Rough figures, taken from calculations and perturbed at random

Formula; Case; Functional; Kinetic barrier to long-range diffusion (within the (0 0 1) plane) [eV]
BN; As in interstitial configuration in the -1 charge state, hexagonal; approximate HSE06; 0.05